{"formula": "tetragonal AgMg2TlS4", "sg": "I-42m, tetragonal", "case": "(110) slab", "xc": "ML-r²SCAN", "surface energy γ [J/m^2]": 0.5}